Values estimated by a neural network for known or invented materials

Calculations on NbAlCu2P3O15 in R-3, #148 with ML-r²SCAN yield a magnetisation of 0.049 T.
With ML-r²SCAN, we obtain for Mn3Ga3Fe5B3As3 in C2/c, #15 a Poisson ratio of 0.235.